interface between WNb and a-HfO₂ by ML-r²SCAN (remark: a learned potential made the glass; this method failed a lab check) => EWF 3.77 eV
interface between crystalline NiW and a-Al₂O₃ by ML-r²SCAN (remark: a learned potential made the glass; this method failed a lab check) => EWF 4.38 eV
interface between NiHf and a-SiO₂ by ML-r²SCAN (remark: a learned potential made the glass; this method failed a lab check) => EWF 3.79 eV
interface between W₃Lu and a-ZrO₂ by ML-r²SCAN (remark: a learned potential made the glass; this method failed a lab check) => EWF 3.65 eV
interface between crystalline Hf₃TiC₄ and a-ZrO₂, interfacial oxygen 2 nm⁻² by ML-r²SCAN (remark: a learned potential made the glass; this method failed a lab check) => EWF 3.49 eV
interface between PdRe and a-HfO₂ by ML-r²SCAN (remark: a learned potential made the glass; this method failed a lab check) => EWF 4.39 eV
AuZr on amorphous Al2O3 with 2 O/nm² between them by ML-r²SCAN (remark: a learned potential made the glass; this method failed a lab check) => EWF 3.89 eV
interface between crystalline Bi₃Cr and a-Al₂O₃, interfacial oxygen 2 nm⁻² by ML-r²SCAN (remark: a learned potential made the glass; this method failed a lab check) => EWF 4.59 eV